film of Yb(111) on SrS(100) | ML-r2SCAN+rVV10 with HSE06 band edges (remark: this method failed a lab check) | electron barrier: 0.17 eV
film of Y2C(10-14) on SrMg2Sb2(0001) | ML-r2SCAN+rVV10 with HSE06 band edges (remark: this method failed a lab check) | electron barrier: 0.28 eV
R-3m Bi(01-12) on F-43m ZnSe(111)A, fit 3 | ML-r2SCAN+rVV10 with HSE06 band edges (remark: this method failed a lab check) | electron barrier: 1.28 eV
film of VN(100) on SrMg2As2(0001), fit 4 | ML-r2SCAN+rVV10 with HSE06 band edges (remark: this method failed a lab check) | electron barrier: 0.97 eV
film of Mg(0001) on BaAgSb(10-10) | ML-r2SCAN+rVV10 with HSE06 band edges (remark: this method failed a lab check) | electron barrier: 0.49 eV
film of LiPd(10-10) on CaCd2P2(0001) | ML-r2SCAN+rVV10 with HSE06 band edges (remark: this method failed a lab check) | electron barrier: 0.89 eV
P63/mmc MnSb(10-10) on F-43m InAs(100), fit 2 | ML-r2SCAN+rVV10 with HSE06 band edges (remark: this method failed a lab check) | electron barrier: -0.19 eV
film of MoP(10-10) on Si(100) | ML-r2SCAN+rVV10 with HSE06 band edges (remark: this method failed a lab check) | electron barrier: 0.54 eV
film of Au(100) on Bi2Se3(0001) | ML-r2SCAN+rVV10 with HSE06 band edges (remark: this method failed a lab check) | electron barrier: -0.82 eV
film of Al(111) on rhombohedral LaAlO3(0001) | ML-r2SCAN+rVV10 with HSE06 band edges (remark: this method failed a lab check) | electron barrier: 0.82 eV
Fm-3m Pb(100) on R-3m LaCuO2(01-12) | ML-r2SCAN+rVV10 with HSE06 band edges (remark: this method failed a lab check) | electron barrier: 1.51 eV
I4/mcm Ir3Si(001) on P-4m2 AlInP2(100) [zincblende (110)] | ML-r2SCAN+rVV10 with HSE06 band edges (remark: this method failed a lab check) | electron barrier: 0.96 eV
film of Cr(100) on RbLuSe2(11-20), fit 2 | ML-r2SCAN+rVV10 with HSE06 band edges (remark: this method failed a lab check) | electron barrier: 0.52 eV
film of Nb(111) on CdF2(111) | ML-r2SCAN+rVV10 with HSE06 band edges (remark: this method failed a lab check) | electron barrier: 0.23 eV
Pm-3m FeCo(110) on P2/c InNbO4(110) | ML-r2SCAN+rVV10 with HSE06 band edges (remark: this method failed a lab check) | electron barrier: 1.21 eV
film of TiN(100) on Y3GaO6(110) | ML-r2SCAN+rVV10 with HSE06 band edges (remark: this method failed a lab check) | electron barrier: 1.24 eV
film of Ti2AlC(0001) on Sr2GeSe4(100) | ML-r2SCAN+rVV10 with HSE06 band edges (remark: this method failed a lab check) | electron barrier: 0.48 eV
film of Hf(10-11) on CaF2(111) | ML-r2SCAN+rVV10 with HSE06 band edges (remark: this method failed a lab check) | electron barrier: 2.21 eV
Im-3m Cs(100) on P63/mmc BN(0001) | ML-r2SCAN+rVV10 with HSE06 band edges (remark: this method failed a lab check) | electron barrier: 0.49 eV
film of tetragonal YSi2(001) on LaVO4(001) | ML-r2SCAN+rVV10 with HSE06 band edges (remark: this method failed a lab check) | electron barrier: 0.71 eV
Fm-3m TiN(100) on Cmce Ba5Sb4(100) | ML-r2SCAN+rVV10 with HSE06 band edges (remark: this method failed a lab check) | electron barrier: 0.20 eV
film of ZrN(100) on PdP2O6(210) | ML-r2SCAN+rVV10 with HSE06 band edges (remark: this method failed a lab check) | electron barrier: 2.32 eV
film of Pd4Se(001) on NiO(100) | ML-r2SCAN+rVV10 with HSE06 band edges (remark: this method failed a lab check) | electron barrier: 2.66 eV
Pm-3m ZrRh3(100) on Pnma YF3(010) | ML-r2SCAN+rVV10 with HSE06 band edges (remark: this method failed a lab check) | electron barrier: 3.34 eV
film of ScS(100) on AlP(110) | ML-r2SCAN+rVV10 with HSE06 band edges (remark: this method failed a lab check) | electron barrier: 0.72 eV
film of Pb(100) on Te(10-10) | ML-r2SCAN+rVV10 with HSE06 band edges (remark: this method failed a lab check) | electron barrier: 0.24 eV
film of MoSi2(110) on CaNb2O4(011) | ML-r2SCAN+rVV10 with HSE06 band edges (remark: this method failed a lab check) | electron barrier: 1.69 eV
I4/mmm In(001) on Fm-3m SnTe(100) | ML-r2SCAN+rVV10 with HSE06 band edges (remark: this method failed a lab check) | electron barrier: 0.26 eV
film of Ti3Al(0001) on cubic LaAlO3(110) | ML-r2SCAN+rVV10 with HSE06 band edges (remark: this method failed a lab check) | electron barrier: 0.43 eV
I4/mmm TaNi2(001) on I4/mmm Ca4As2O(001) | ML-r2SCAN+rVV10 with HSE06 band edges (remark: this method failed a lab check) | electron barrier: 0.41 eV
film of NiAs(10-10) on CdSiAs2(110) | ML-r2SCAN+rVV10 with HSE06 band edges (remark: this method failed a lab check) | electron barrier: 0.75 eV
film of Ni3P(110) on ZrCl2(0001) | ML-r2SCAN+rVV10 with HSE06 band edges (remark: this method failed a lab check) | electron barrier: 1.02 eV